Q: What does ML-r2SCAN+rVV10 give for HfO$_{2}$-CaO-La$_{2}$O$_{3}$ glass (22 mol% CaO and 9.9 mol% La$_{2}$O$_{3}$, balance HfO$_{2}$) (remark: a learned potential made the glass)?
A: The formation energy is -3.69 eV/atom.

Task: estimate the ML-r2SCAN+rVV10 result for PdCs$_{2}$C$_{2}$ (space group P-3m1).
Answer: electron effective mass 0.45 m_e